Machine-learning estimates, not calculations

anatase TiO₂ in I4₁/amd, #141, defect pair of the titanium vacancy and titanium-site zinc (V_Ti–Zn_Ti) by surrogate HSE06 -> binding energy (positive if they attract) (Zn_Ti(0) + v_Ti(0) → Zn_Ti–v_Ti(0)) 0.98 eV
hexagonal La₂O₃, defect pair of a lanthanum self-interstitial and lanthanum-site silver (Laᵢ–Ag_La) by ML-HSE06 (remark: shallow levels aren't counted) -> transition level above valence band (-1/-2) 5.22 eV
rock salt TaC in Fm3̄m, #225, vacancy-mediated vanadium diffusion on the carbon sublattice by estimated r2SCAN -> migration barrier 4.06 eV
wurtzite GaN, defect pair of gallium-site niobium and gallium-site lithium (Nb_Ga–Li_Ga) by estimated HSE06 (remark: shallow levels aren't counted) -> transition level above valence band (+1/0) 0.36 eV
rhombohedral LaAlO₃ in R3̄c, #167, Hfᵢ diffusion, 4+ charge state by ML-estimated r2SCAN -> migration barrier 2.97 eV
rutile GeO2 in P42/mnm, F on O's site next to interstitial C by ML-predicted HSE06 -> binding energy (positive if they attract) (F_O(+1) + C_i(+2) → F_O–C_i(+3)) -0.39 eV
bixbyite Y₂O₃, defect pair of yttrium-site zinc and oxygen-site nitrogen (Zn_Y–N_O) by estimated HSE06 -> binding energy (positive if they attract) (N_O(0) + Zn_Y(-1) → N_O–Zn_Y(-1)) 0.66 eV
wurtzite ZnO, defect pair of zinc-site copper and zinc-site silver (Cu_Zn–Ag_Zn) by ML-HSE06 -> binding energy (positive if they attract) (Ag_Zn(+1) + Cu_Zn(0) → Ag_Zn–Cu_Zn(+1)) 0.25 eV